Machine-learning estimates, not calculations

ML-r2SCAN+rVV10 gives Be(0001) on top of V2O5(001) (shcherbinaite type) (remark: this method failed a lab check: a work of adhesion's change between two substrates) a W_sep of 2.01 J m⁻².

ML-r2SCAN+rVV10 predicts that Zn(0001) on top of PtCoO2(11−20) (delafossite type) (remark: this method has passed no lab check, and failed one on pairs that react) has a W_sep of 2.2 J m⁻².

ML-r2SCAN+rVV10 gives Pnma Nb2C(011) on Pnma Sb2S3(100) (remark: this method failed a lab check: work of separation) a W_sep of 2.3 J m⁻².

ML-r2SCAN+rVV10 gives the P-3m1 Sb2Te(0001)/P6_3/mmc AlTi4N3(0001) interface a W_sep of 2.57 J m⁻².

ML-r2SCAN+rVV10 gives the Pca2_1 HfO2(100)/I-42d CuBS2(101) interface a W_sep of 0.94 J m⁻².

ML-r2SCAN+rVV10 predicts that the I4_1md NbAs(103)/I4/m Ga2Te5(100) interface (remark: this method failed a lab check: work of separation) has a W_sep of 0.57 J m⁻².

ML-r2SCAN+rVV10 gives the P4/mbm Nb3B2(111)/P6_3/mmc AuSn(10-10) interface a W_sep of 2.92 J m⁻².

ML-r2SCAN+rVV10 predicts that the Cmcm CaTi2O4(001)/Pnnm CuSe2(010) interface has a W_sep of 1.52 J m⁻².

ML-r2SCAN+rVV10 predicts that the Cmce Ba2PdF6(100)/P4/nmm LaCuOSe(102) interface has a W_sep of 0.94 J m⁻².

ML-r2SCAN+rVV10 gives W(110) on CaMoO4(112) (scheelite structure) (remark: this method failed a lab check: a work of adhesion's change between two substrates) a W_sep of 1.31 J m⁻².

ML-r2SCAN+rVV10 predicts that Mo(110) on top of MoB2(01−12) (rhombohedral MoB2 type) (remark: this method has passed no lab check, and failed one on pairs that react) has a W_sep of 4.4 J m⁻².

ML-r2SCAN+rVV10 predicts that the P6_3/mmc Tm(0001)/P6/mmm LaZn5(0001) interface has a W_sep of 2.97 J m⁻².